1. Nb6 Ru1 Zn1 (space group I4/mmm): ML-DFT (r2SCAN) lowest plasma frequency 3.65 eV
2. Cu1 Ga2 Zr1 (space group P4/mmm): ML-DFT (r2SCAN) lowest plasma frequency 4.86 eV
3. Ga1 Hf6 N4 (space group Cmcm): ML-DFT (r2SCAN) lowest plasma frequency 2.60 eV
4. Ba1 Pd5 Sc4 (space group P4/mmm): ML-DFT (r2SCAN) lowest plasma frequency 2.70 eV
5. Ag10 Sc3 Y7 (space group Immm): ML-DFT (r2SCAN) lowest plasma frequency 3.34 eV
6. Au5 Pd6 Ti1 (space group Cmmm): ML-DFT (r2SCAN) lowest plasma frequency 3.84 eV
7. Ba3 Bi1 Pd8 (space group R3m): ML-DFT (r2SCAN) lowest plasma frequency 1.89 eV
8. Ge1 Mn1 Pt5 (space group P4/mmm): ML-DFT (r2SCAN) lowest plasma frequency 5.01 eV